Surrogate-model predictions for materials that may not exist

crystal	theory	remark	result
orthorhombic BiVO₄(010) deposited on zircon-type CaCrO₄(100)	ML-r2SCAN+rVV10 with HSE06 band edges	-	valence band offset of BiVO₄ with respect to CaCrO₄ 0.50 eV
wurtz-stannite Cu₂ZnSiS₄(010) deposited on trigonal SrSb₂O₆(112̄0)	ML-r2SCAN+rVV10 with HSE06 band edges	-	valence band offset of Cu₂ZnSiS₄ with respect to SrSb₂O₆ 3.10 eV
C2/m In2Ge2O7(110) on F-43m InAs(110)	ML-r2SCAN+rVV10 with HSE06 band edges	-	valence band offset of In₂Ge₂O₇ with respect to InAs -3.13 eV
I-42m Cu2HgSiTe4(110) on P4mm PbTiO3(100)	ML-r2SCAN+rVV10 with HSE06 band edges	-	valence band offset of Cu₂HgSiTe₄ with respect to PbTiO₃ 1.68 eV
orthorhombic Si₂N₂O(110) deposited on cubic GaAs(110)	ML-r2SCAN+rVV10 with HSE06 band edges	-	valence band offset of Si₂N₂O with respect to GaAs -1.98 eV
β-BaO₂H₂(001) deposited on cubic Cs₂SnCl₆(100)	ML-r2SCAN+rVV10 with HSE06 band edges	-	valence band offset of BaO₂H₂ with respect to Cs₂SnCl₆ 1.01 eV
hexagonal MoTe₂(0001) deposited on hexagonal MoSe₂(0001)	ML-r2SCAN+rVV10 with HSE06 band edges	-	valence band offset of MoTe₂ with respect to MoSe₂ 0.16 eV
cubic C(111) deposited on cubic ScNiBi(110)	ML-r2SCAN+rVV10 with HSE06 band edges	-	valence band offset of C with respect to ScNiBi -1.05 eV
cubic PbSe(100) deposited on perovskite SrBiO₃(010)	ML-r2SCAN+rVV10 with HSE06 band edges	-	valence band offset of PbSe with respect to SrBiO₃ 0.84 eV
monoclinic As₂Te₃(001) deposited on zinc-blende ZnTe(110)	ML-r2SCAN+rVV10 with HSE06 band edges	-	valence band offset of As₂Te₃ with respect to ZnTe 0.24 eV
rhombohedral RbErO₂(0001) deposited on cubic BaSnO₃(100), coincidence cell 2	ML-r2SCAN+rVV10 with HSE06 band edges	4f levels left out	valence band offset of RbErO₂ with respect to BaSnO₃ 1.97 eV
monoclinic SrSiO₃(101̄) deposited on hexagonal CdSe(0001)A, coincidence cell 2	ML-r2SCAN+rVV10 with HSE06 band edges	-	valence band offset of SrSiO₃ with respect to CdSe -2.71 eV